Learned estimates of DFT results for materials that may not exist (not simulated directly):

CdGa in contact with a-SiO2
functional: ML-DFT-r2SCAN
remark: a learned potential made the glass; this method failed a lab check
effective work function (EWF): 3.95 eV

W3V on amorphous HfO2 with 2 O/nm² between them
functional: ML-DFT-r2SCAN
remark: a learned potential made the glass; this method failed a lab check
effective work function (EWF): 3.98 eV

Ir3Pt in contact with a-HfSiO4
functional: ML-DFT-r2SCAN
remark: a learned potential made the glass; this method failed a lab check
effective work function (EWF): 5.26 eV

largely disordered FeRu on amorphous Al2O3 with 2 O/nm² between them
functional: ML-DFT-r2SCAN
remark: a learned potential made the glass; this method failed a lab check
effective work function (EWF): 4.81 eV

crystalline Si3Y on amorphous HfO2 with 2 O/nm² between them
functional: ML-DFT-r2SCAN
remark: a learned potential made the glass; this method failed a lab check
effective work function (EWF): 3.62 eV

Ta3Tc in contact with a-HfO2, with 4.5 interfacial O atoms per nm²
functional: ML-DFT-r2SCAN
remark: a learned potential made the glass; this method failed a lab check
effective work function (EWF): 3.99 eV

Sc3Os in contact with a-Al2O3
functional: ML-DFT-r2SCAN
remark: a learned potential made the glass; this method failed a lab check
effective work function (EWF): 3.41 eV

VNb in contact with a-HfO2
functional: ML-DFT-r2SCAN
remark: a learned potential made the glass; this method failed a lab check
effective work function (EWF): 3.72 eV

Pb3Ba in contact with a-Al2O3, with 2 interfacial O atoms per nm²
functional: ML-DFT-r2SCAN
remark: a learned potential made the glass; this method failed a lab check
effective work function (EWF): 3.86 eV

AuMo in contact with a-Al2O3
functional: ML-DFT-r2SCAN
remark: a learned potential made the glass; this method failed a lab check
effective work function (EWF): 4.51 eV

crystalline CuCa in contact with a-HfSiO4
functional: ML-DFT-r2SCAN
remark: a learned potential made the glass; this method failed a lab check
effective work function (EWF): 3.68 eV

largely disordered Hf3La in contact with a-HfO2, with 7 interfacial O atoms per nm²
functional: ML-DFT-r2SCAN
remark: a learned potential made the glass; this method failed a lab check
effective work function (EWF): 3.30 eV

Zr3Hf in contact with a-Al2O3
functional: ML-DFT-r2SCAN
remark: a learned potential made the glass; this method failed a lab check
effective work function (EWF): 3.69 eV

crystalline Pd3Ir on amorphous Al2O3 with 2 O/nm² between them
functional: ML-DFT-r2SCAN
remark: a learned potential made the glass; this method failed a lab check
effective work function (EWF): 5.67 eV

crystalline W3Ta in contact with a-HfO2, with 4.5 interfacial O atoms per nm²
functional: ML-DFT-r2SCAN
remark: a learned potential made the glass; this method failed a lab check
effective work function (EWF): 4.04 eV

Sn3Pt in contact with a-SiO2
functional: ML-DFT-r2SCAN
remark: a learned potential made the glass; this method failed a lab check
effective work function (EWF): 4.19 eV